compound  symmetry  case  theory  remark  result
Li<sub>2</sub>Mo<sub>3</sub>O<sub>9</sub>(TeO<sub>3</sub>)  R3  (12-38)-oriented surface  ML-r2SCAN  -  surface energy 0.4 J/m2
Be<sub>2</sub>GeO<sub>4</sub>  P-42<sub>1</sub>c  -  ML-r2SCAN  -  shear modulus 100 GPa
Si<sub>1−x</sub>Ge<sub>x</sub> (x = 0.96875)/Si<sub>1−x</sub>Sn<sub>x</sub> (x = 0.0625) heterojunction grown on Si<sub>0.5</sub>Ge<sub>0.5</sub>(001)  -  -  ML-HSE06 + SOC  this method failed a lab check  hole barrier from the first layer into the second 0.7 eV
YZn<sub>12</sub>(111) surface  I4/mmm  -  ML-r2SCAN  -  surface energy 1.2 J/m2